Estimated by a model fitted to DFT

Within ML-HSE06, S on O's site next to interstitial N in θ-Al2O3 is found to have a binding energy associated with S_O(+2) + N_i(+2) → S_O–N_i(+4) of -0.2 eV. Nb on Si's site next to interstitial Ni in diamond cubic Si in Fd-3m was studied in ML-HSE06, where its binding energy for Nb_Si(0) + Ni_i(0) → Nb_Si–Ni_i(0) equals 0.17 eV. A vacancy of N next to interstitial vanadium (V, which isn't a vacancy) in h-BN in P63/mmc was studied in ML-HSE06, where its binding energy (energy cost of separating the pair) for Fermi energy at mid-gap equals 3.14 eV. Within ML-predicted HSE06, C on P's site next to Cl on P's site in zinc-blende InP is found to have a binding energy (positive if they attract) (between neutral defects) of 1.55 eV. Iron at a gallium site paired with manganese replacing a gallium atom in wurtzite GaN was studied in ML-estimated HSE06, where its defect-pair binding energy for Fe_Ga(0) + Mn_Ga(+2) → Fe_Ga–Mn_Ga(+2) equals 0.06 eV. A complex of a single Ti atom replacing Zr and Si substituting for O at nearest-neighbour separation in baddeleyite (ZrO2) was studied in ML-predicted HSE06, where its neutral complex dissociation energy equals 1.22 eV. Within ML-predicted HSE06, substitutional B on the Hf site immediately neighbouring the N_i defect in baddeleyite-type HfO2 is found to have an association energy for B_Hf(-1) + N_i(-3) → B_Hf–N_i(-4) of 0.66 eV. Within ML-estimated HSE06, Sc in place of one Si atom beside Cd on the Si site in β-Si3N4 is found to have a E_B (neutral) of 0.59 eV. Chlorine substituting for arsenic paired with oxygen replacing an arsenic atom in zinc-blende GaAs was studied in ML-HSE06, where its binding energy (positive if they attract) (Fermi level at the valence band's top) equals -0.18 eV. The Mg_Si-Ni_i pair in hafnon, HfSiO4 was studied in ML-estimated HSE06, where its neutral binding energy equals 5.7 eV. Within surrogate HSE06, O occupying one Zn site as a nearest neighbour of one Li atom in an interstitial position in wurtzite ZnO in P63mc is found to have an energy gain upon O_Zn(-1) + Li_i(+1) → O_Zn–Li_i(0) of 1.8 eV. Within surrogate HSE06, the first-neighbour pair formed by Ni at an interstitial site and a single Nb atom replacing Al in wurtzite AlN is found to have a binding energy (positive if they attract) (Nb_Al(+2) + Ni_i(0) → Nb_Al–Ni_i(+2)) of 0.47 eV. A carbon atom occupying a sulfur site paired with a Na_i interstitial in 2H-WS2 was studied in ML-estimated HSE06, where its defect-pair binding energy for C_S(-1) + Na_i(+1) → C_S–Na_i(0) equals 0.78 eV. A nearest-neighbor pair of an extra, interstitial Be atom and a Fe_Si substitution in alpha-quartz SiO2 in P3221 was studied in estimated HSE06, where its binding energy (positive if they attract) (Fe_Si(-1) + Be_i(+2) → Fe_Si–Be_i(+1)) equals 2.96 eV. Within ML-HSE06, one Zr atom in place of a host In atom paired with C on the In sublattice at nearest-neighbour distance in bixbyite In2O3 in Ia-3 is found to have a binding energy (attraction positive) for C_In(+2) + Zr_In(+1) → C_In–Zr_In(+3) of -0.1 eV. Within ML-predicted HSE06, a N_i interstitial beside a Sn atom occupying a Ga site in In0.5Ga0.5As, with In and Ga in alternate (001) planes (the real alloy is mostly random) is found to have a binding energy at E_F = mid-gap of 0.3 eV. Pd at a site normally held by C with an extra C atom between lattice sites as its nearest neighbour in 4H-SiC was studied in ML-HSE06, where its binding energy (positive if they attract) (Pd_C(-1) + C_i(-1) → Pd_C–C_i(-2)) equals 1.92 eV. Within ML-estimated HSE06, a complex of Mn at an interstitial site and the Co_i defect at nearest-neighbour separation in cubic diamond (C) is found to have a binding energy with the Fermi level at the conduction band's bottom of 1.96 eV. As on Ge's site next to Pt on Ge's site in diamond-cubic Ge in Fd-3m was studied in estimated HSE06, where its neutral complex dissociation energy equals 0.92 eV. Within ML-estimated HSE06, a complex of one Fe atom in an interstitial position and Sb on the Ga sublattice at nearest-neighbour separation in zinc-blende GaP is found to have a binding energy with the Fermi level at mid-gap of 0.02 eV. Within ML-estimated HSE06, the first-neighbour pair formed by In occupying one Mo site and the Cl-on-S substitution in 2H-MoS2 in P63/mmc is found to have a complex binding energy with E_F at the conduction band's bottom of 0.81 eV. Within surrogate HSE06, the As_O-Sb_Mg complex in rock-salt MgO is found to have a charge-conserving binding energy for As_O(+2) + Sb_Mg(+3) → As_O–Sb_Mg(+5) of -1.22 eV. The C_Zn-Se_S pair in zinc-blende ZnS in F-43m was studied in estimated HSE06, where its pair binding energy at total charge 0 equals 0.74 eV. Within estimated HSE06, a complex of F on the O sublattice and a single Fe atom replacing Sr at nearest-neighbour separation in tetragonal SrTiO3 in I4/mcm is found to have an energy lowering upon pairing, F_O(+1) + Fe_Sr(+1) + h⁺ → F_O–Fe_Sr(+3) of 0.02 eV. Within ML-HSE06, the As_Si substitutional defect and Ru occupying one Si site side by side in SiGe, ordered as zinc blende (the real alloy is random) is found to have a E_B (neutral) of 0.58 eV. Within surrogate HSE06, the nearest-neighbour pair of Y on the Ga sublattice and the O monovacancy in β-Ga2O3 is found to have a neutral binding energy of -0.02 eV.